Estimated by a model fitted to DFT

Within surrogate r2SCAN+rVV10, P-3m1 PtSe2(0001) on Fm-3m TaC(100) is found to have a work of separation of 1.06 J/m².
the cubic BaSnO3(110)/rhombohedral Ca2PI(0001) interface was studied in surrogate r2SCAN+rVV10, where its work of separation equals 0.34 J/m².
Within surrogate r2SCAN+rVV10, the orthorhombic TiGe2(010)/delafossite PtCoO2(0001) interface is found to have a work of separation of 5.24 J/m².
Within surrogate r2SCAN+rVV10, P42/mnm TiO2(100) on I41/amd YPO4(100) is found to have a work of separation of 0.57 J/m².